Formula & Space group & Functional & Result \\
\hline
triclinic Ag$_{24}$Cl$_{8}$OS$_{7}$ & P-1 & ML-DFT-r2SCAN & electronic permittivity by r2SCAN 6.9 \\
triclinic Ba$_{2}$Cu$_{3}$H$_{6}$O$_{6}$Sr$_{4}$ & P1 & ML-DFT-HSE06 & electronic permittivity 4.1 \\
rhombohedral O$_{24}$P$_{6}$Ti$_{4}$Zn & R-3 & ML-DFT-r2SCAN & electronic permittivity 3.6 \\
tetragonal AgAlGeSe$_{4}$ & I-4 & ML-DFT-r2SCAN & electronic permittivity 6.8 \\
monoclinic CaNa$_{5}$P$_{4}$Ta & Cc & ML-DFT-r2SCAN & electronic permittivity 5.9 \\
orthorhombic AlCaKO$_{3}$ & Cmce & ML-DFT-HSE06 & electronic permittivity 2.8 \\
trigonal SSe & P3$_{2}$21 & ML-DFT-r2SCAN & electronic permittivity by r2SCAN 6.5 \\
monoclinic Cu$_{2}$GdO$_{4}$ & C2/c & ML-r²SCAN and HSE06 & electronic permittivity 6.1 \\
tetragonal Ag$_{3}$NaSe$_{10}$Si$_{2}$SnZn$_{2}$ & P-4 & ML-r²SCAN and r²SCAN+rVV10 & electronic permittivity 6.7 \\
BaSr23Ca8O32 & P4/mmm & ML-DFT-HSE06 & electronic permittivity 3.3 \\
orthorhombic Cs$_{2}$Te$_{3}$Ti & Cmcm & ML-DFT-r2SCAN & electronic permittivity by r2SCAN 6.8 \\
tetragonal Cs$_{5}$F$_{8}$La & I-4m2 & ML-DFT-r2SCAN & electronic permittivity by r2SCAN 2.2 \\
orthorhombic AsGaHgS & Pna2$_{1}$ & ML-DFT-r2SCAN & electronic permittivity 10 \\
orthorhombic CsI$_{6}$LaTl$_{2}$ & Ama2 & ML-DFT-HSE06 & electronic permittivity 4.0 \\
Li3Cu3MgNiO8 & R-3m & ML-DFT-HSE06 & electronic permittivity 6.0 \\
Na3V4O12 & Pm & ML-HSE06, on the structure from r²SCAN & electronic permittivity 3.9 \\